Surrogate-model predictions

| formula | symmetry | case | theory | remark | result |
|---|---|---|---|---|---|
| zircon (O4SiZr) | - | Zn_Zr–V_O | ML-estimated HSE06 | shallow levels aren't counted | trap depth E_c − E_t (+1/0) 5.81 eV |
| zinc-blende SiGe | F-43m | As on Si's site next to Ge on Si's site, an ordered alloy | ML-estimated HSE06 | - | association energy (energy released on pairing) for Fermi level in the middle of the gap -0.01 eV |
| diamond-cubic Si | - | diffusion of silicon-site tantalum via silicon vacancies, 1+ charge state | ML-estimated r2SCAN | - | migration barrier 2.05 eV |
| m-HfO2 | - | Nb_Hf–F_i | ML-predicted HSE06 | - | association energy (energy released on pairing) for Nb_Hf^0 + F_i^-1 → (Nb_Hf–F_i)^-1 0.14 eV |
| monoclinic ZrO2 | P21/c | Ti on Zr's site next to interstitial vanadium (V, which isn't a vacancy) | surrogate HSE06 | - | association energy (energy released on pairing) for Ti_Zr^0 + vanadium_i^+1 → (Ti_Zr–vanadium_i)^+1 0.63 eV |
| 4H-SiC | P63mc | Ni on C's site next to interstitial F | ML-predicted HSE06 | - | association energy (energy released on pairing) for Ni_C^-1 + F_i^-1 → (Ni_C–F_i)^-2 0.38 eV |
| cubic BAs | F-43m | P on As's site next to interstitial Cu | estimated HSE06 | shallow levels aren't counted | trap level E_t − E_v (0/-1) 1.64 eV |
| α-Al2O3 | R-3c | Ga_O–Li_Al | ML-HSE06 | - | association energy (energy released on pairing) for Ga_O^-1 + Li_Al^-2 → (Ga_O–Li_Al)^-3 -0.8 eV |
| rutile O2Sn | P42/mnm | Mg_Sn–F_i | estimated HSE06 | - | association energy (energy released on pairing) for Mg_Sn^-1 + F_i^-1 → (Mg_Sn–F_i)^-2 0.54 eV |
| bixbyite In2O3 | - | Re_In–Co_i | ML-predicted HSE06 | shallow levels aren't counted | trap level E_t − E_v (+5/+3) 1.33 eV |
| β-Ga2O3 | C2/m | Fe_Ga–P_O | ML-predicted HSE06 | - | association energy (energy released on pairing) for Fe_Ga^0 + P_O^+3 → (Fe_Ga–P_O)^+3 0.28 eV |